formula, space group, case, method, remark, result
La₇Cu₁₆ZrO₃₂, "P1, No. 1", -, ML-r²SCAN+U, -, vibrational free energy (600 K) -61 meV/atom
Tl4AuBr3, Cmmm, -, ML-r²SCAN+rVV10 shifted to the HSE06 gap, -, onset of direct absorption at 1 per μm 1.77 eV
EuRu₂Si₂, "I4/mmm, No. 139", -, ML-r2SCAN, -, rms Fermi velocity 3.25 ×10⁵ m/s
Ag2CdSnSe4, P-42m, -, ML-r2SCAN, -, Debye temperature of the mean phonon frequency 224 K
"melt-quenched amorphous Zn–Ge–W–O (26.6 at.% Zn, 8.1 at.% Ge, 5.6 at.% W and 59.7 at.% O)", -, -, ML-r²SCAN+rVV10, a learned potential made the glass, mean bond length 1.924 Å
huntite-type GdAl₃(BO₃)₄, -, -, ML-r2SCAN, -, isochoric specific heat at 298 K 0.610 J/(g K)
HfLa₂NiIr₂Ga₃, "Amm2, No. 38", -, ML-r2SCAN, -, mean sound speed 2.17 km/s
Cs₂AgSb, "Cmcm, No. 63", praseodymium at the antimony position, ML-r²SCAN+rVV10 with HSE06 band edges, further charges may be stable; 4f levels left out, transition level below conduction band (+1/0) 0.86 eV
InP/ZnTe on InP(001), -, -, ML-HSE06 + spin-orbit coupling, -, estimated first layer's gap 1.39 eV
W₃ScRh₈, "R3m, No. 160", -, ML-r2SCAN, -, reflectance (550 nm) 66.5 %
SnNiTe2, I-42d, -, ML-r²SCAN+rVV10, -, interband ε2 (2 eV) 14.2
YRh2Zn4, P42/mnm, -, ML-r2SCAN, -, plasmonic quality −ε1/ε2 at 633 nm 0.33
HgBe₂Se₃, "P1, No. 1", at a temperature of 300 K, ML-r²SCAN+rVV10, -, heat capacity weighted anharmonic linewidth percent of frequency 1.53
Ca2IrAl3, P63/mmc, -, ML-r2SCAN, -, interband ε2 (3 eV) 12.6
La₄ZnSi₈Sn₃Pd₄, "I4̄m2, No. 119", -, ML-r2SCAN, -, rms Fermi velocity 5.04 ×10⁵ m/s
BaMg₄, "Pnma, No. 62", -, ML-r2SCAN, -, interband ε2 (0.75 eV) 62